Compound, Symmetry, Case, Functional, Remark, Result
Pd12As5, I4/m, -, ML-r²SCAN, -, estimated band gap 0.00 eV
CdGa4O4, P21/c, Cd on O's site, ML-r2SCAN with HSE06 band edges, further charges may be stable, (0/+) charge transition level above the VBM 0.82 eV
rhombohedral BiSnTe2, R-3m, -, ML-HSE06+D3, -, estimated band gap 0.00 eV
Al4GeO8, C2/m, Ge vacancy, ML-r2SCAN with HSE06 band edges, further charges may be stable, (0/+) charge transition level above the VBM 1.25 eV
SrSi2, Imma, -, ML-r²SCAN, -, bulk resistivity at room temperature 38.0 μΩ·cm
triclinic Lu2BiSc(AlO3)4, P1, -, ML-r²SCAN, -, compression modulus 205 GPa
Mg0.6875Cd0.3125S/Al0.375In0.625P heterostructure (substrate: AlAs(110)), -, -, ML-HSE06+SOC, this method failed a lab check, VBO (Cd0.3125Mg0.6875S relative to In0.625Al0.375P) -1.57 eV
BiInO3, P21, "O migration by the vacancy mechanism, charge: -2, path: the easiest", ML-HSE06 on a learned potential's paths, -, migration barrier 0.51 eV
rhombohedral Cs2HF, R-3m, "(10-17) facet, from the bulk band edges", ML-r²SCAN, -, ionisation energy 3.17 eV
film of a-Be0.7Si0.3O1.3 on WS2 monolayer, -, -, ML-r2SCAN with hybrid band edges, a learned potential made the glass; this method failed a lab check, conduction band offset (barrier for electrons) 2.88 eV
orthorhombic TlZnVO4, Pnma, "(011) facet, from the bulk band edges", ML-HSE06, -, ionisation energy 7.13 eV
cubic Sc4Co2N, Fd-3m, "neutral Sc vacancy (VSc), Sc-rich limit", ML-r²SCAN, -, formation energy 2.40 eV
a-HfO2 covered by NbCr, -, -, ML-r²SCAN, a learned potential made the glass, unrelaxed W_sep 3.01 J/m2
monoclinic Ta2TiTe6, C2/m, -, ML-r2SCAN+D4, -, estimated band gap 0.00 eV
orthorhombic Sc2Ru3Sn, Cmmm, -, ML-r²SCAN, -, enthalpy of formation -0.54 eV/atom
orthorhombic bismuth niobate, Imm2, "interstitial H atom (H_i), Δμ at the growth limit of lowest defect ΔH_f", ML-r2SCAN with HSE06 band edges, further charges may be stable, formation energy with the Fermi level at midgap 0.18 eV
triclinic K2ZrSi3O9, P1, -, ML-r²SCAN, -, compression modulus 59 GPa
Mo(110) (Im-3m) deposited on BaCu4S3(010) (Cmcm), -, -, ML-r2SCAN+rVV10, this method failed a lab check, work of separation W_sep 1.77 J/m2
orthorhombic Ca2Cu5Au5, Pmmm, (113) facet, ML-r²SCAN, -, H adsorption energy (r2SCAN) -0.42 eV
Zr2InN(0001) (P6_3/mmc) deposited on AlN(10-10) (P6_3mc), -, -, ML-r2SCAN+rVV10, this method failed a lab check, work of separation W_sep 3.00 J/m2
RhF3(01-12) (R-3c) deposited on In2Ge2O7(010) (C2/m), -, -, ML-r2SCAN+rVV10, this method failed a lab check, work of separation W_sep 1.24 J/m2
cubic YPt4Li, F-43m, -, ML-r²SCAN, -, enthalpy of formation -0.92 eV/atom
CaY6Ga2S15, I4/mmm, -, ML-r2SCAN and r2SCAN+rVV10, -, optical permittivity ε_opt 7.37
hexagonal NiRh2Sb3, P-6m2, "Ni hopping between interstitial positions, path: the easiest", ML-r2SCAN on a learned potential's paths, -, migration barrier 0.97 eV